Surrogate-model predictions

{"formula": "wurtzite BeO", "sg": "P63mc", "case": "W substituting for Be beside Si replacing a Be atom", "xc": "ML-HSE06", "remark": "shallow levels aren't counted", "transition level above valence band (-2/-3) [eV]": 8.86}
{"formula": "4H-SiC", "case": "Zn_Si-Li_i pair", "xc": "ML-HSE06", "binding energy with pair and constituents neutral [eV]": 3.8}
{"formula": "sapphire (Al2O3)", "case": "complex of the Li_Al substitutional defect and a single Al vacancy at nearest-neighbour separation", "xc": "ML-HSE06", "pair binding energy (Li_Al(-2) + v_Al(-3) → Li_Al–v_Al(-5)) [eV]": -1.96}
{"formula": "C", "sg": "Fd-3m", "case": "interstitially diffusing Ni in charge state +2, diamond-cubic", "xc": "estimated HSE06", "migration energy [eV]": 1.05}
{"formula": "TaC", "sg": "Fm-3m", "case": "germanium hopping via vacancies, rock-salt, on Ta's site, paired with a vacancy of Ta", "xc": "ML-predicted r2SCAN", "migration barrier [eV]": 4.57}
{"formula": "GeO2", "sg": "P3121", "case": "0 state of C_i, α-quartz", "xc": "estimated HSE06", "migration enthalpy [eV]": 2.2}
{"formula": "litharge-type SnO", "case": "one Li atom in an interstitial position in the first coordination shell of a single Cd atom replacing Sn", "xc": "ML-HSE06", "binding energy for Cd_Sn(0) + Li_i(+1) → Cd_Sn–Li_i(+1) [eV]": 0.18}
{"formula": "HfO2", "sg": "P21/c", "case": "As_i^+1, monoclinic", "xc": "surrogate HSE06", "migration barrier [eV]": 2.81}